Compound, Space group, Method, Maximum plasma energy ħω_p [eV]
GaLa8As3Te4, "R-3m, no. 166", ML-r2SCAN+rVV10, 2.85
GaCuPt2S4, "I-4, no. 82", ML-r2SCAN meta-GGA, 2.12
In3Nb2Ti4C3, "C2/c, no. 15", ML-r2SCAN meta-GGA, 3.07
LiB2C2, R-3m, ML-r2SCAN meta-GGA, 5.11
In3Ba9Se2, "P6/mmm, no. 191", ML-r2SCAN meta-GGA, 1.47
PtMnZr2, "P4/mmm, no. 123", ML-r2SCAN meta-GGA, 5.02
Pd8Ba6Se7N15, "Cmcm, no. 63", ML-r2SCAN meta-GGA, 1.84
InPd3Ti3, "C2/m, no. 12", ML-r2SCAN meta-GGA, 2.67
RhAl3Pt2, Pmc21, ML-r2SCAN meta-GGA, 5.50
Sn3Ta7N2, "Cmmm, no. 65", ML-r2SCAN meta-GGA, 3.56
Pd4Ag4Zn3Sc4, "Imm2, no. 44", ML-r2SCAN meta-GGA, 4.52
In2Ba4O, "P21/m, no. 11", ML-r2SCAN meta-GGA, 1.60
Rh6V, "R-3m, no. 166", ML-r2SCAN meta-GGA, 6.13
Ba4Pt5, I4/mmm, ML-r2SCAN meta-GGA, 2.47
Ba2AcAl2As4, C2/m, ML-r2SCAN+rVV10, 3.06
Sc16ZnIr4Pd3, P6mm, ML-r2SCAN meta-GGA, 1.45